# Approximate values from a learned model for real and hypothetical materials (not simulated directly)

[ML-r2SCAN with HSE06's shift] Al2O3-MgO-HfO2 glass (33.1 mol% MgO and 16.5 mol% HfO2, balance Al2O3) (remark: a learned potential made the glass; this method failed a lab check): predicted Tauc gap = 5.67 eV
[ML-r2SCAN with HSE06's shift] Al2O3-TiO2-ZrO2 glass (34.5 mol% TiO2 and 27.6 mol% ZrO2, balance Al2O3) (remark: a learned potential made the glass; this method failed a lab check): predicted Tauc gap = 4.38 eV